Estimated by a model fitted to DFT

Al3Sc(111)/CrB-type NbB(111) / estimated r2SCAN+rVV10 (remark: this method has passed no lab check, and failed one on pairs that react) / W_sep: 3.3 J m⁻²
Pnnm CrB4(101) on Pm-3m SrHg(100) / estimated r2SCAN+rVV10 / W_sep: 2.49 J m⁻²
orthorhombic MoP2(010) on top of tetragonal MoO2(100) / estimated r2SCAN+rVV10 / W_sep: 1.51 J m⁻²
cubic FeCo(110) on top of fcc Pt(111) / estimated r2SCAN+rVV10 / W_sep: 4.66 J m⁻²
Cmcm HfTe5(010) on P-3m1 Li2CeP2(0001) / estimated r2SCAN+rVV10 (remark: this method failed a lab check: work of separation) / W_sep: 0.33 J m⁻²
I-42m Cu2ZnGeS4(001) on R-3m BaTiF6(10-10) / estimated r2SCAN+rVV10 / W_sep: 0.27 J m⁻²
Pnma Pt2Ge3(001) on Pm-3n V3Ge(100) / estimated r2SCAN+rVV10 / W_sep: 3.19 J m⁻²
pyrochlore Bi2Ru2O7(100) on top of fcc Ag(110) / estimated r2SCAN+rVV10 / W_sep: 1.39 J m⁻²
tetragonal W5Si3(110) on top of cubic La(100) / estimated r2SCAN+rVV10 / W_sep: 3.04 J m⁻²
Pm-3m FeRh(110) on Pm-3m HoHg(110) / estimated r2SCAN+rVV10 / W_sep: 2.9 J m⁻²
monoclinic TaON(100) on top of rhombohedral Ga2O3(01-12) / estimated r2SCAN+rVV10 / W_sep: 2.97 J m⁻²
cubic K2O(111) on top of orthorhombic Sb2Se3(100) / estimated r2SCAN+rVV10 / W_sep: 0.29 J m⁻²
rhombohedral TiNb3O6(10-11) on top of tetragonal CuGaSe2(110) / estimated r2SCAN+rVV10 / W_sep: 0.93 J m⁻²
tetragonal CaHCl(001) on top of chalcopyrite MgGeP2(001) / estimated r2SCAN+rVV10 / W_sep: 0.25 J m⁻²
orthorhombic SiSe2(110) on top of orthorhombic AgCuS(110) / estimated r2SCAN+rVV10 / W_sep: 0.43 J m⁻²
pyrite-type PdAs2(100) on top of hexagonal NbAu2(11-20) / estimated r2SCAN+rVV10 / W_sep: 2.59 J m⁻²
tetragonal PtS(101) on top of antifluorite K2Te(111) / estimated r2SCAN+rVV10 / W_sep: 0.42 J m⁻²
trigonal PtSe2(0001) on top of trigonal CaMg2As2(0001) / estimated r2SCAN+rVV10 (remark: this method failed a lab check: work of separation) / W_sep: 0.54 J m⁻²
Fm-3m Co(110) on R-3m Sr2NI(0001) / estimated r2SCAN+rVV10 (remark: this method failed a lab check: work of separation) / W_sep: 0.53 J m⁻²
cubic BP(110) on top of orthorhombic RuSb2(010) / estimated r2SCAN+rVV10 / W_sep: 1.48 J m⁻²
tetragonal FePd(101) on top of enargite Cu3AsS4(010) / estimated r2SCAN+rVV10 (remark: this method failed a lab check: work of separation) / W_sep: 1.82 J m⁻²
R-3m Ba3V2O8(0001) on Fm-3m NaBr(100) / estimated r2SCAN+rVV10 / W_sep: 0.32 J m⁻²
orthorhombic TiSi(110) on top of fcc Au(100) / estimated r2SCAN+rVV10 / W_sep: 2.66 J m⁻²
orthorhombic Zr3AlN(001) on top of cubic YPt3(111) / estimated r2SCAN+rVV10 / W_sep: 3.73 J m⁻²
orthorhombic Fe3Al2Si4(010) on top of bcc Nb(110) / estimated r2SCAN+rVV10 / W_sep: 3.81 J m⁻²
tetragonal YB4(100) on top of cubic YPt3(100) / estimated r2SCAN+rVV10 / W_sep: 3.39 J m⁻²
Pd(001)/orthorhombic perovskite-type LaScO3(001) / estimated r2SCAN+rVV10 (remark: this method failed a lab check: a work of adhesion's change between two substrates) / W_sep: 1.6 J m⁻²
rhombohedral Ni3S2(10-11) on top of tetragonal PaAs2(001) / estimated r2SCAN+rVV10 / W_sep: 1.94 J m⁻²
cubic LaAlO3(110) on top of perovskite GdGaO3(100) / estimated r2SCAN+rVV10 / W_sep: 3.4 J m⁻²
I4/m Zr5Te4(110) on P4/mmm K2PdCl4(111) / estimated r2SCAN+rVV10 (remark: this method failed a lab check: work of separation) / W_sep: 0.99 J m⁻²
fcc Pd(111) on top of B2 TiTc(111) / estimated r2SCAN+rVV10 / W_sep: 5 J m⁻²
hexagonal ScTe(10-13) on top of fcc Pd(110) / estimated r2SCAN+rVV10 / W_sep: 3.87 J m⁻²